Estimates for ideal, clean interfaces

According to ML-predicted r2SCAN+rVV10, orthorhombic SiSe2(110) covered by WC-type MoP(0001) (remark: this method failed a lab check: work of separation) has a work of separation of 1.97 J/m².

According to ML-predicted r2SCAN+rVV10, hexagonal ZnO(0001)A covered by cubic YH2(111) (remark: this method failed a lab check: work of separation) has a work of separation of 2.96 J/m².

According to ML-predicted r2SCAN+rVV10, Pt3Sn(111) on TiSi(110) (FeB structure) (remark: this method has passed no lab check, and failed one on pairs that react) has a work of separation of 3.31 J/m².

At the ML-predicted r2SCAN+rVV10 level, P-3m1 MgAl2C2(0001) on R-3m RbDyO2(0001) shows a work of separation of 0.22 J/m².

According to ML-predicted r2SCAN+rVV10, hexagonal GaN(10-10) covered by rhombohedral NaScO2(10-11) has a work of separation of 1.94 J/m².

According to ML-predicted r2SCAN+rVV10, monoclinic InNbO4(010) covered by tetragonal Ba4Sb2O(101) has a work of separation of 1.18 J/m².

According to ML-predicted r2SCAN+rVV10, orthorhombic SrSi6N8(100) covered by rhombohedral AlF3(01-12) has a work of separation of 1.84 J/m².

At the ML-predicted r2SCAN+rVV10 level, orthorhombic ScGe2(021) covered by hexagonal Ti2AlC(0001) shows a work of separation of 3.81 J/m².

According to ML-predicted r2SCAN+rVV10, monoclinic HfSe3(001) covered by cubic HfRu(110) (remark: this method failed a lab check: work of separation) has a work of separation of 2.03 J/m².

According to ML-predicted r2SCAN+rVV10, cubic V3Sb(100) covered by tetragonal W5Si3(100) has a work of separation of 3.67 J/m².

According to ML-predicted r2SCAN+rVV10, Cmce KO(010) on P42/mnm MgF2(100) has a work of separation of 0.34 J/m².

According to ML-predicted r2SCAN+rVV10, cubic NaCl(100) covered by tetragonal HfH2(101) (remark: this method failed a lab check: work of separation) has a work of separation of 0.31 J/m².

At the ML-predicted r2SCAN+rVV10 level, hexagonal Re(0001) covered by tetragonal NbP(001) shows a work of separation of 4.94 J/m².

At the ML-predicted r2SCAN+rVV10 level, P42/mnm IrO2(100) on Fm-3m GdSb(100) shows a work of separation of 3.24 J/m².

According to ML-predicted r2SCAN+rVV10, cubic FeCo(110) covered by fcc Cu(100) has a work of separation of 3.56 J/m².

According to ML-predicted r2SCAN+rVV10, Ce(001) in contact with C40-structured TaSi2(0001) (remark: this method has passed no lab check, and failed one on pairs that react) has a work of separation of 3.05 J/m².

According to ML-predicted r2SCAN+rVV10, cubic ZnS(100) covered by trigonal TiTe2(0001) (remark: this method failed a lab check: work of separation) has a work of separation of 0.27 J/m².

According to ML-predicted r2SCAN+rVV10, Pnma TlAgTe(001) on P63/mmc LiNbO2(0001) has a work of separation of 0.57 J/m².

At the ML-predicted r2SCAN+rVV10 level, rhombohedral CaPtF6(01-12) covered by rhombohedral ZnPdF6(0001) shows a work of separation of 0.32 J/m².

According to ML-predicted r2SCAN+rVV10, monoclinic MoO2(10-1) covered by cubic Yb(111) has a work of separation of 2.63 J/m².

At the ML-predicted r2SCAN+rVV10 level, orthorhombic BeSiN2(010) covered by tetragonal TiSb2(110) (remark: this method failed a lab check: work of separation) shows a work of separation of 1.35 J/m².

According to ML-predicted r2SCAN+rVV10, monoclinic Ni3Sn4(001) covered by cubic CoGa(111) has a work of separation of 2.91 J/m².

At the ML-predicted r2SCAN+rVV10 level, rhombohedral Bi2Te3(0001) covered by hexagonal Ru7B3(0001) (remark: this method failed a lab check: work of separation) shows a work of separation of 2.58 J/m².

At the ML-predicted r2SCAN+rVV10 level, I4/mcm SrS2(001) on R-3m NaRhO2(10-14) shows a work of separation of 1.04 J/m².

At the ML-predicted r2SCAN+rVV10 level, tetragonal SrS2(001) covered by hexagonal Ti(0001) (remark: this method failed a lab check: work of separation) shows a work of separation of 3.46 J/m².

According to ML-predicted r2SCAN+rVV10, rhombohedral NaLuS2(10-14) covered by α-W(110) (remark: this method failed a lab check: work of separation) has a work of separation of 1.29 J/m².

At the ML-predicted r2SCAN+rVV10 level, orthorhombic Hf3AlN(010) covered by hexagonal ZrB2(11-20) shows a work of separation of 4.64 J/m².

According to ML-predicted r2SCAN+rVV10, Fd-3m MgCu2(110) on Pm-3m TiRu(110) has a work of separation of 3.49 J/m².

According to ML-predicted r2SCAN+rVV10, cubic ZnSe(111)B covered by L21 Co2FeAl(111) (remark: this method failed a lab check: work of separation) has a work of separation of 1.98 J/m².

At the ML-predicted r2SCAN+rVV10 level, Fm-3m SrSe(100) on Fm-3m CdO(100) shows a work of separation of 0.71 J/m².

At the ML-predicted r2SCAN+rVV10 level, Fd-3m C(110) on R-3c AlF3(11-20) shows a work of separation of 0.32 J/m².

According to ML-predicted r2SCAN+rVV10, CoAl(110) in contact with Pt-ended delafossite-structured PtCoO2(0001) (remark: this method has passed no lab check, and failed one on pairs that react) has a work of separation of 5.69 J/m².